ML-r2SCAN+rVV10 gives the 1L-Bi2Se3/Ir(100) interface a work per unit area to rigidly separate the interface of 3.34 J/m^2.

ML-r2SCAN+rVV10 predicts that the 1L-WSe2/TiC(100) interface has a work per unit area to rigidly separate the interface of 0.43 J/m^2.

ML-r2SCAN+rVV10 gives the 1L-phosphorene/IrTe2 interface a work per unit area to rigidly separate the interface of 0.33 J/m^2.

ML-r2SCAN+rVV10 gives monolayer MoSi2N4 on Pb(110) a work per unit area to rigidly separate the interface of 0.29 J/m^2.

ML-r2SCAN+rVV10 gives the 1L-Bi2Se3/Fe(110) interface a work per unit area to rigidly separate the interface of 3.61 J/m^2.

ML-r2SCAN+rVV10 gives the 1L-α-In2Se3 (tetrahedral In down)/Ga(010) interface a work per unit area to rigidly separate the interface of 0.47 J/m^2.

ML-r2SCAN+rVV10 predicts that the 1L-SnSe2/Cu(100) interface has a work per unit area to rigidly separate the interface of 3.07 J/m^2.

ML-r2SCAN+rVV10 predicts that the 1L-HfSe2/Ir(111) interface has a work per unit area to rigidly separate the interface of 1.15 J/m^2.

ML-r2SCAN+rVV10 predicts that monolayer GaS on Ta2Se has a work per unit area to rigidly separate the interface of 0.28 J/m^2.

ML-r2SCAN+rVV10 predicts that the 1L-MoSe2/Ir(100) interface has a work per unit area to rigidly separate the interface of 1.51 J/m^2.

ML-r2SCAN+rVV10 gives monolayer HfSe2 on Pt(100) a work per unit area to rigidly separate the interface of 1.46 J/m^2.

ML-r2SCAN+rVV10 predicts that the 1L-antimonene/W(100) interface has a work per unit area to rigidly separate the interface of 4.59 J/m^2.

ML-r2SCAN+rVV10 predicts that the 1L-GeSe/Ir(100) interface has a work per unit area to rigidly separate the interface of 3.39 J/m^2.

ML-r2SCAN+rVV10 gives the 1L-SnSe/Pd(111) interface a work per unit area to rigidly separate the interface of 1.95 J/m^2.

ML-r2SCAN+rVV10 predicts that the 1L-HfSe2/NbN(100) interface has a work per unit area to rigidly separate the interface of 1.27 J/m^2.

ML-r2SCAN+rVV10 gives the 1L-PbI2/TiSe2 interface a work per unit area to rigidly separate the interface of 0.20 J/m^2.